Predictions of a model fitted to DFT for possibly hypothetical materials

[ML-HSE06 + SOC] Hg0.3125Zn0.6875S0.3125Se0.6875/Si1−xSnx (x = 0.0625) heterostructure grown on Ge(110) (remark: this method failed a lab check): valence band lineup (Hg0.3125Zn0.6875S0.3125Se0.6875 measured from Si0.9375Sn0.0625) = -0.72 eV
[ML-HSE06 + SOC] HgxMg1−xTe (x = 0.625)/CdxMg1−xTe (x = 0.9375) heterostructure grown on CdTe(001) (remark: this method failed a lab check): valence band lineup (Hg0.625Mg0.375Te measured from Cd0.9375Mg0.0625Te) = 0.14 eV